Estimates from a network trained on simulations (not simulated directly):

Hf10Ti2Ga3N17 (space group C2) by ML-r²SCAN+rVV10 -> interband ε2 (3 eV) 4.51
hexagonal B36 In1 N1 Nb2 Sc3 (space group P63/mmc) by ML-r2SCAN meta-GGA -> interband ε2 (3 eV) 10.1
hexagonal Al6 Ca2 Zr1 (space group P6/mmm) by ML-r2SCAN meta-GGA -> interband ε2 (3 eV) 16.8
MgZrAl2 (space group P4/mmm) by ML-r2SCAN meta-GGA -> interband ε2 (3 eV) 15.8
cubic Ca2 Zn1 (space group P213) by ML-r2SCAN meta-GGA -> interband ε2 (3 eV) 2.58
tetragonal Au1 La4 Pd2 Rh1 (space group I-4c2) by ML-r2SCAN meta-GGA -> interband ε2 (3 eV) 11.9
hexagonal Ge1 Li1 Sn1 (space group P63/mmc) by ML-r2SCAN meta-GGA -> interband ε2 (3 eV) 22.3
tetragonal As1 Ni6 Sn1 (space group P4/mmm) by ML-r2SCAN meta-GGA -> interband ε2 (3 eV) 9.0
LaRhCuGaAl (space group P4/nmm) by ML-r2SCAN meta-GGA -> interband ε2 (3 eV) 9.2
orthorhombic Al1 Hf2 Si2 (space group Pbam) by ML-r2SCAN meta-GGA -> interband ε2 (3 eV) 18.5
Y2ZrPt3 (space group Cmmm) by ML-r2SCAN meta-GGA -> interband ε2 (3 eV) 5.50
rhombohedral Al1 Au14 Ga2 Mg13 (space group R-3m) by ML-r2SCAN meta-GGA -> interband ε2 (3 eV) 4.04
monoclinic Fe3 Nb5 (space group C2/m) by ML-r2SCAN meta-GGA -> interband ε2 (3 eV) 21.0
tetragonal Co2 Cu1 Pd1 (space group P4/mmm) by ML-r2SCAN meta-GGA -> interband ε2 (3 eV) 11.6
orthorhombic Ga6 Hg5 Y3 (space group Immm) by ML-r2SCAN meta-GGA -> interband ε2 (3 eV) 16.8
trigonal B2 Ta3 Ti3 (space group P3m1) by ML-r2SCAN meta-GGA -> interband ε2 (3 eV) 16.5
monoclinic Ni2 Pt1 Rh6 (space group C2/m) by ML-r2SCAN meta-GGA -> interband ε2 (3 eV) 14.7
Zn3Ca2Al (space group Cmmm) by ML-r2SCAN meta-GGA -> interband ε2 (3 eV) 9.0
triclinic Al2 Ba1 Ge1 (space group P1) by ML-r2SCAN meta-GGA -> interband ε2 (3 eV) 18.0
CaPd2MgSi (space group P4/nmm) by ML-r2SCAN meta-GGA -> interband ε2 (3 eV) 6.08
VCo9Sn2 (space group P4/mmm) by ML-r2SCAN meta-GGA -> interband ε2 (3 eV) 16.1
orthorhombic Ba3 Ga2 Zn9 (space group Immm) by ML-r2SCAN meta-GGA -> interband ε2 (3 eV) 11.5
orthorhombic Ag9 La3 Pd2 (space group Immm) by ML-r2SCAN meta-GGA -> interband ε2 (3 eV) 8.7
Y2ZnSn4Bi4 (space group P4/mmm) by ML-r2SCAN meta-GGA -> interband ε2 (3 eV) 14.1